Estimated by a model fitted to DFT

- Hf0.5Zr0.5O2 in hafnia's polar orthorhombic form, with Hf and Zr in alternate (001) planes, extra, interstitial Be atom beside Mg replacing a Zr atom: ML-HSE06 (remark: shallow levels aren't counted) thermodynamic charge transition level (+2/0) from the valence band 0.72 eV
- bixbyite In2O3, interstitial Pd, q = 0: surrogate HSE06 migration barrier 0.75 eV
- zinc-blende InP, B_In-V_In pair: estimated HSE06 binding energy for all-neutral constituents 0.16 eV
- monoclinic ZrO2 in P21/c, Sc_Zr-W_Zr pair: surrogate HSE06 complex binding energy for total charge +2 0.21 eV
- orthorhombic YF3, diffusing Au interstitials in the -1 charge state: ML-predicted HSE06 hopping barrier for long-range diffusion 0.97 eV
- ZrSiO4 in I41/amd, substitutional Ag on the Zr site with one Si atom in place of a host O atom as its nearest neighbour: ML-estimated HSE06 complex binding energy for total charge +5 4.98 eV
- GeO2, Ga_int, q = +3, rutile: estimated HSE06 kinetic barrier to long-range diffusion 0.31 eV
- alpha-Al2O3 in R-3c, S on O's site next to a vacancy of Al: ML-estimated HSE06 (remark: shallow levels aren't counted) ε(+3/+1) above the valence band maximum 1.96 eV